Properties predicted by machine learning for possibly hypothetical materials.

[ML-r2SCAN] CaLaAuSn in F-43m: cohesive energy per atom = 4.03 eV per atom
[ML-r²SCAN+rVV10] GeSbBi in Pnma: cohesive energy per atom = 3.03 eV per atom
[ML-r2SCAN] Hf6Sc21Fe2Bi10 in Amm2: cohesive energy per atom = 4.46 eV per atom
[ML-r2SCAN] Nb₄CuGa₃ in Pmma: cohesive energy per atom = 5.06 eV per atom